Estimates from a network trained on simulations for materials that may not exist (not simulated directly):

At the ML-r2SCAN+rVV10 level, C4H12N2O10Se2Sb2 (space group P21/c) shows an effective mass of a hole (m*h) of 4 m_e.

At the ML-r2SCAN+rVV10 level, magnesium selenide (space group Pmmn, orthorhombic) shows an effective mass of a hole (m*h) of 1.3 m_e.

According to ML-DFT-r2SCAN, Ag3CuS2 (space group Ibam, orthorhombic) has an effective mass of a hole (m*h) of 0.7 m_e.

According to ML-DFT-r2SCAN, PbCd12Zn3S16 (space group I-43m) has an effective mass of a hole (m*h) of 1.2 m_e.